{"formula": "GaAs/ZnS0.375Se0.625 on GaAs(001)", "xc": "ML-HSE06 + SOC", "remark": "this method failed a lab check", "VBO (GaAs relative to ZnS0.375Se0.625) [eV]": 1.02}
{"formula": "AlAs1−xSbx (x = 0.3125)–In0.0625Al0.375Ga0.5625As heterointerface, pseudomorphic on InP(001)", "xc": "ML-HSE06 + SOC", "remark": "this method failed a lab check", "VBO (AlAs0.6875Sb0.3125 relative to In0.0625Al0.375Ga0.5625As) [eV]": -0.08}
{"formula": "In0.5Ga0.5As0.5P0.5–GaAs heterointerface, pseudomorphic on InP(001)", "xc": "ML-HSE06 + SOC", "remark": "this method failed a lab check", "VBO (In0.5Ga0.5As0.5P0.5 relative to GaAs) [eV]": -0.28}
{"formula": "In0.3125Al0.4375Ga0.25As0.1875P0.8125/Zn0.375Cd0.625S0.9375Se0.0625 on GaP0.25Sb0.75(001)", "xc": "ML-HSE06 + SOC", "remark": "this method failed a lab check", "VBO (In0.3125Al0.4375Ga0.25As0.1875P0.8125 relative to Zn0.375Cd0.625S0.9375Se0.0625) [eV]": 0.86}
{"formula": "CdTe–CdS0.1875Se0.3125Te0.5 heterointerface, pseudomorphic on CdTe(001)", "xc": "ML-HSE06 + SOC", "remark": "this method failed a lab check", "VBO (CdTe relative to CdS0.1875Se0.3125Te0.5) [eV]": 0.15}
{"formula": "GaAs0.5P0.5/In0.25Ga0.75As0.625P0.375 on AlAs(001)", "xc": "ML-HSE06 + SOC", "remark": "this method failed a lab check", "VBO (GaAs0.5P0.5 relative to In0.25Ga0.75As0.625P0.375) [eV]": -0.01}
{"formula": "AlAs1−xPx (x = 0.375)–In0.8125Ga0.1875As0.4375P0.5625 heterointerface, pseudomorphic on InP(110)", "xc": "ML-HSE06 + SOC", "remark": "this method failed a lab check", "VBO (AlAs0.625P0.375 relative to In0.8125Ga0.1875As0.4375P0.5625) [eV]": -0.25}
{"formula": "In0.25Al0.6875Ga0.0625As–Cd0.125Mg0.875S0.3125Se0.6875 heterointerface, pseudomorphic on In0.25Ga0.75P(110)", "xc": "ML-HSE06 + SOC", "remark": "this method failed a lab check", "VBO (In0.25Al0.6875Ga0.0625As relative to Cd0.125Mg0.875S0.3125Se0.6875) [eV]": 1.65}
{"formula": "InAs0.875Sb0.125/In0.4375Al0.5625P0.625Sb0.375 on InP(110)", "xc": "ML-HSE06 + SOC", "remark": "this method failed a lab check", "VBO (InAs0.875Sb0.125 relative to In0.4375Al0.5625P0.625Sb0.375) [eV]": 0.40}
{"formula": "In0.75Al0.1875Ga0.0625As0.75Sb0.25–InxAl1−xAs (x = 0.9375) heterointerface, pseudomorphic on In0.5Ga0.5Sb(001)", "xc": "ML-HSE06 + SOC", "remark": "this method failed a lab check", "VBO (In0.75Al0.1875Ga0.0625As0.75Sb0.25 relative to In0.9375Al0.0625As) [eV]": 0.11}
{"formula": "CdxZn1−xO (x = 0.25)–AlN heterointerface, pseudomorphic on GaN(0001)", "xc": "ML-HSE06 + SOC", "remark": "this method failed a lab check", "VBO (Cd0.25Zn0.75O relative to AlN) [eV]": 0.74}
{"formula": "MgTe–Zn0.125Cd0.25Mg0.625Te heterointerface, pseudomorphic on InSb(001)", "xc": "ML-HSE06 + SOC", "remark": "this method failed a lab check", "VBO (MgTe relative to Zn0.125Cd0.25Mg0.625Te) [eV]": -0.30}
{"formula": "AlAs1−xPx (x = 0.0625)–Al0.1875Ga0.8125P0.875Sb0.125 heterointerface, pseudomorphic on GaAs(110)", "xc": "ML-HSE06 + SOC", "remark": "this method failed a lab check", "VBO (AlAs0.9375P0.0625 relative to Al0.1875Ga0.8125P0.875Sb0.125) [eV]": -0.42}
{"formula": "In0.4375Al0.375Ga0.1875As/GaAs on Si(001)", "xc": "ML-HSE06 + SOC", "remark": "this method failed a lab check", "VBO (In0.4375Al0.375Ga0.1875As relative to GaAs) [eV]": -0.05}
{"formula": "MgxZn1−xO (x = 0.125)–AlxGa1−xN (x = 0.5) heterointerface, pseudomorphic on ZnO(10−10)", "xc": "ML-HSE06 + SOC", "remark": "this method failed a lab check", "VBO (Mg0.125Zn0.875O relative to Al0.5Ga0.5N) [eV]": 0.19}
{"formula": "In0.125Ga0.875As0.0625Sb0.9375–InAs heterointerface, pseudomorphic on GaSb(001)", "xc": "ML-HSE06 + SOC", "remark": "this method failed a lab check", "VBO (In0.125Ga0.875As0.0625Sb0.9375 relative to InAs) [eV]": 0.58}
{"formula": "ZnSe1−xTex (x = 0.5)–Al0.1875Ga0.8125As0.5P0.5 heterointerface, pseudomorphic on In0.25Al0.75As(001)", "xc": "ML-HSE06 + SOC", "remark": "this method failed a lab check", "VBO (ZnSe0.5Te0.5 relative to Al0.1875Ga0.8125As0.5P0.5) [eV]": -0.15}
{"formula": "InAs1−xPx (x = 0.375)–InxGa1−xSb (x = 0.125) heterointerface, pseudomorphic on GaSb(001)", "xc": "ML-HSE06 + SOC", "remark": "this method failed a lab check", "VBO (InAs0.625P0.375 relative to In0.125Ga0.875Sb) [eV]": -0.69}
{"formula": "Hg0.0625Cd0.9375S/GaAs0.8125P0.1875 on GaAs(110)", "xc": "ML-HSE06 + SOC", "remark": "this method failed a lab check", "VBO (Hg0.0625Cd0.9375S relative to GaAs0.8125P0.1875) [eV]": -1.18}
{"formula": "InxAl1−xSb (x = 0.25)–In0.1875Al0.8125As0.3125Sb0.6875 heterointerface, pseudomorphic on InAs(001)", "xc": "ML-HSE06 + SOC", "remark": "this method failed a lab check", "VBO (In0.25Al0.75Sb relative to In0.1875Al0.8125As0.3125Sb0.6875) [eV]": 0.29}
{"formula": "ZnS0.1875Se0.3125Te0.5/Cd0.625Mg0.375Se on InAs0.3125P0.6875(110)", "xc": "ML-HSE06 + SOC", "remark": "this method failed a lab check", "VBO (ZnS0.1875Se0.3125Te0.5 relative to Cd0.625Mg0.375Se) [eV]": 0.75}
{"formula": "Hg0.5625Zn0.375Mg0.0625S0.625Se0.125Te0.25–AlAs1−xSbx (x = 0.5625) heterointerface, pseudomorphic on AlAs0.55Sb0.45(001)", "xc": "ML-HSE06 + SOC", "remark": "this method failed a lab check", "VBO (Hg0.5625Zn0.375Mg0.0625S0.625Se0.125Te0.25 relative to AlAs0.4375Sb0.5625) [eV]": -0.50}
{"formula": "InAs–AlAs1−xSbx (x = 0.9375) heterointerface, pseudomorphic on In0.75Al0.25As(001)", "xc": "ML-HSE06 + SOC", "remark": "this method failed a lab check", "VBO (InAs relative to AlAs0.0625Sb0.9375) [eV]": -0.24}
{"formula": "InAs–Al0.625Ga0.375As0.625P0.375 heterointerface, pseudomorphic on GaAs(001)", "xc": "ML-HSE06 + SOC", "remark": "this method failed a lab check", "VBO (InAs relative to Al0.625Ga0.375As0.625P0.375) [eV]": 0.79}